Please note that all values here are machine-learned estimates of the indicated method's results, not actual calculations or measurements. Some random noise has been added.

The value we adopt for the ML-HSE interstitial trapping energy of the defect in Si made by adding one Pt atom in an interstitial position to a dopant-vacancy complex of composition Ge3V (remark: all defects neutral) is 4.5 eV.
Note that the ML-r²SCAN relaxed film-substrate work of separation for the Rh(111)-on-Li₃PO₄(110) interface carrying 3.9e14 B atoms per square centimetre (remark: not checked against measurements) is about 0.7 J/m^2.
Entry for an overlayer of Re(0001) on tetragonal zirconia-type HfO₂(101) with 11.1 atoms/nm² of P at the buried interface (remark: not checked against measurements): ML-r²SCAN work of adhesion (energy per area to part the interface into relaxed surfaces, leaving the impurity where the energy is lower) = about 0.6 J/m^2.
The ML-r²SCAN+rVV10 value of the relaxed film-substrate work of separation for the Mg(0001)/ZrC(001) stack with Cl at a coverage of 0.57 ML between the layers (remark: this method has passed no lab check, and failed one on pairs that react) is about 0.8 J/m^2.
For reference, the ML-r²SCAN segregation energy for the La₂Ni₃/Si(110) interface with the Ge-on-Si substitution (remark: an idealized interface) is -0.27 eV.
When Al on Ge's site next to interstitial O in zinc-blende SiGe (F-43m, an ordered alloy) is treated with ML-HSE, the binding energy (positive if they attract) (between neutral defects) is 1.00 eV.
[ML-r²SCAN] The work of separation after relaxation for the Ca(001)/ScB₂(101̄1) stack with 2.4 H atoms per square nanometre between the layers (remark: not checked against measurements) is 1.5 J/m^2.
For the E_bind for neutral defects (positive if bound) for the nickel interstitial paired with the gold interstitial in zinc-blende Si0.5Ge0.5 (F-43m, No. 216, ordered alloy phase), the ML-HSE value is 1.4 eV.
Q: What is the ML-HSE binding energy (positive if they attract) (between neutral defects) for a vacancy of O next to Se on O's site in Si2N2O (Cmc21)? A: -0.1 eV.
